The following values are all machine-learning estimates of the named functional's results, rather than calculations or measurements. Some random noise has been added.

Within the ML-estimated HSE06 approximation, the E$_{bind}$ for neutral pair from neutral constituents (positive means attraction) for a complex of niobium in an interstitial position and cobalt in an interstitial position in zinc-blende ZnSe takes the value 1.92 eV.
At the ML-estimated r²SCAN level, the interfacial work of separation (both surfaces relaxed, impurity retained by the one that binds it more strongly) for Be (0001) on YB2 (10-11) with B at an areal density of 5.1 nm^-2 where the two meet (remark: not checked against measurements) is 1.97 J m-2.
The segregation energy (energy change on moving the dopant from inside the semiconductor to its most stable interface site) that ML-estimated r²SCAN assigns to the Fe interstitial at the Ge (111) face beneath a layer of Ni3Ge (Cu3Au type) (remark: an idealized interface) is -2.0 eV.
In the ML-estimated r²SCAN description of W (110)/LaOBr (001) with 10.5 atoms of Cl per square nanometre between film and substrate (remark: not checked against measurements), the relaxed separation energy per unit area is 0.22 J m-2.
Density functional theory with ML-estimated HSE06 puts the binding energy E_b (neutral pair from neutral constituents, positive if bound) for Moᵢ-Mnᵢ in 4H-carborundum (P6₃mc, hexagonal) at 1.8 eV.
For the binding energy E_b (positive if bound) for neutral pair from neutral constituents for Nb on Si's site next to interstitial Ru in zinc-blende SiGe (F-43m, an ordered alloy), the ML-estimated HSE06 value is about 1.4 eV.
The predicted pair binding energy (energy of the isolated neutral defects minus that of the neutral pair) for Be at a site normally held by W immediately neighbouring Ag on the W sublattice in WSe2 monolayer, using ML-estimated HSE06, is about 1.5 eV.
For the separation energy per unit area (after relaxation, impurity kept on the side that minimizes the energy) for Pt (111) in contact with MgO (110) across an interface containing B at 0.62 monolayer coverage (remark: not checked against measurements), the ML-estimated r²SCAN value is 2.5 J m-2.
Result for substitutional Cl on the N site neighboring substitutional Si on the N site in wurtzite aluminum nitride, ML-estimated HSE06 level, complex binding energy (neutral pair from neutral constituents, positive means attraction): 3.7 eV.
Entry for an interstitial W atom adjacent to an interstitial Zr atom (W_i–Zr_i) in α-quartz germanium(IV) oxide: ML-estimated HSE06 binding energy (positive if they attract) (between neutral defects) = 0.0 eV.
If you need the E_bind (neutral defects, positive if bound) for Al on Ge's site next to Cd on Ge's site in zinc-blende SiGe (F-43m, an ordered alloy), ML-estimated HSE06 gives 0.74 eV.
